Approximate values from a learned model for materials that may not exist (not first-principles results)

When sodium tetrafluoroaluminate (NaAlF4) (space group Cmcm) is calculated with ML-r²SCAN, the effective mass (holes) is 5.3 m_0.
When Na3Bi2YS6 (space group C2/m) is calculated with ML-r²SCAN, the effective mass (holes) is 0.80 m_0.
When AlPSe4 (space group I-4) is calculated with ML-r²SCAN, the effective mass (holes) is 0.92 m_0.
We ran ML-r²SCAN on Mg2GaF7 (space group Pmma) and found that its effective mass (holes) is 10.2 m_0.
When Ga3AlNb12O36 (space group Cm) is calculated with ML-r²SCAN, the effective mass (holes) is 6.4 m_0.
When Mn3SnO7 (space group P21/m) is calculated with ML-r²SCAN, the effective mass (holes) is 3.6 m_0.
We ran ML-r2SCAN+rVV10 on P15H20O3 (space group I-4m2) and found that its effective mass (holes) is 6.0 m_0.
We ran ML-r²SCAN on MgRaCaMoO6 (space group F-43m) and found that its effective mass (holes) is 2.20 m_0.
When Rh2Ge3Te3 (space group R-3) is calculated with ML-r²SCAN, the effective mass (holes) is 0.168 m_0.
We ran ML-r²SCAN on Na2HAsO4 (space group P21) and found that its effective mass (holes) is 14.3 m_0.
When C12H10P2 (space group Pc) is calculated with ML-r2SCAN+rVV10, the effective mass (holes) is 4.6 m_0.
We ran ML-r2SCAN+rVV10 on Rb2K2P2Se6 (space group C2/m) and found that its effective mass (holes) is 1.57 m_0.
When C5H12ClN (space group C2) is calculated with ML-r2SCAN+rVV10, the effective mass (holes) is 7.6 m_0.
We ran ML-r2SCAN+rVV10 on MgBi2 (space group I4122) and found that its effective mass (holes) is 0.37 m_0.
When Zn4In3GaP4Te4 (space group R3m) (carriers: both) is calculated with ML-HSE06 with spin-orbit coupling where it matters, averaged at 300 K, the average hole effective mass (HSE06) is 0.38 m_0.
We ran ML-r2SCAN+rVV10 on Cs4Rb2Sn3Hg3Se12 (space group Pmn21) and found that its effective mass (holes) is 2.37 m_0.
When NaTl2RhCl6 (space group P-3m1) is calculated with ML-r2SCAN+rVV10, the effective mass (holes) is 3.3 m_0.
We ran ML-r²SCAN on Rb2Mn(IO3)6 (space group R-3) and found that its effective mass (holes) is 19.7 m_0.
We ran ML-r2SCAN+U on K4CuAg6F12 (space group Immm) and found that its effective mass (holes) is 2.18 m_0.
When Hf(TeO3)2 (space group R3) is calculated with ML-r2SCAN+rVV10, the effective mass (holes) is 2.54 m_0.
We ran ML-r²SCAN on CsCaRhF6 (space group Imma) and found that its effective mass (holes) is 5.2 m_0.
We ran ML-r2SCAN+rVV10 on CsVPd2SeS6 (space group C2) and found that its effective mass (holes) is 2.04 m_0.
When TlBaPbBiAsF5 (space group R3m) is calculated with ML-r²SCAN, the effective mass (holes) is 0.45 m_0.
When K2MgZr2S6 (space group C2/m) is calculated with ML-r2SCAN+rVV10, the effective mass (holes) is 0.86 m_0.